Within ML-r2SCAN with HSE06 band edges, an AuIn2/F-terminated diamond (111) Schottky contact (remark: this method failed a lab check) is found to have an electron injection barrier of 0.65 eV. Within ML-r2SCAN with HSE06 band edges, a ScIr/zinc oxide (000-1) Schottky contact (remark: this method failed a lab check) is found to have an electron injection barrier of 0.14 eV. an indium triphosphide/3C-SiC (100) Schottky contact was studied in ML-r2SCAN with HSE06 band edges (remark: this method failed a lab check), where its electron injection barrier equals 0.17 eV. Within ML-r2SCAN with HSE06 band edges, a Hf5Si3/silicon (111) Schottky contact, with segregated P (remark: this method failed a lab check) is found to have an electron injection barrier of 0.41 eV. an YZn/6H-SiC (000-1) Schottky contact was studied in ML-r2SCAN with HSE06 band edges (remark: this method failed a lab check), where its electron injection barrier equals 1.87 eV. Within ML-r2SCAN with HSE06 band edges, a copper monotelluride/aluminum antimonide (001) Schottky contact (remark: this method failed a lab check) is found to have an electron injection barrier of 1.02 eV. Within ML-r2SCAN with HSE06 band edges, an YCu5/zinc telluride (001) Schottky contact (remark: this method failed a lab check) is found to have an electron injection barrier of 0.86 eV. Within ML-r2SCAN with HSE06 band edges, a Pt3In/germanium (100) Schottky contact (remark: this method failed a lab check) is found to have an electron injection barrier of 0.67 eV. a Nb3In/α-Ga2O3 (0001) Schottky contact was studied in ML-r2SCAN with HSE06 band edges (remark: this method failed a lab check), where its electron injection barrier equals 0.64 eV. Within ML-r2SCAN with HSE06 band edges, HfSi2 on O-terminated diamond(001) (remark: this method failed a lab check) is found to have an electron injection barrier of 2.96 eV. a lanthanum hexaboride/O-terminated diamond (111) Schottky contact was studied in ML-r2SCAN with HSE06 band edges (remark: this method failed a lab check), where its electron injection barrier equals 2.78 eV. Within ML-r2SCAN with HSE06 band edges, a tantalum carbide/Ga2AsSb (110) Schottky contact (remark: this method failed a lab check) is found to have an electron injection barrier of -0.03 eV.